Q: What does ML-r2SCAN with HSE06 band edges give for the Si_Sb defect in Ba₂YSbO₆ (Fm3̄m) (remark: further charges may be stable)?
A: The charge-state transition level (−1/0) referenced to the VBM is 1.40 eV.

Q: What does an ML model of a dielectric-dependent hybrid + spin-orbit coupling give for the interface of NaNbₓSb₁₋ₓO₃ (x = 0.75) with LaAlₓSc₁₋ₓO₃ (x = 0.25) on a (001) SrTiO₃ substrate (remark: this method failed a lab check)?
A: The E_v(first layer) - E_v(second layer) is -0.33 eV.

Task: estimate the ML-DD-RSH-CAM with spin-orbit coupling result for In₂Bi₂SO₈ (Iba2).
Answer: predicted electronic band gap 4.21 eV

Q: What does ML-r2SCAN give for ZrTi2O6 (C2/m)?
A: The predicted electronic band gap is 3.34 eV.

Q: What does ML-r2SCAN+rVV10 give for the Ti₂CCl₂–1L-SnO interface?
A: The work of separation without relaxation is 0.19 J/m2.

Q: What does ML-r2SCAN give for Ba₂Fe₃AlO₈ (C2/m)?
A: The static ε_r is 15.2.

Task: estimate the ML-r2SCAN result for amorphous SiO₂/HfO₂ with a mixed-oxide dipole layer (75% W, 25% Ra) (remark: a learned potential made the glass; this method failed a lab check; the HfO2 is largely crystalline).
Answer: threshold voltage shift -0.630 V

Task: estimate the ML model of the study of a defect (r2SCAN, against HSE06's band edges) result for the Hᵢ defect in enargite-type copper selenophosphate (remark: further charges may be stable).
Answer: defect formation energy (DFE) with E_F at the center of the band gap, under defect-favoring growth conditions 1.68 eV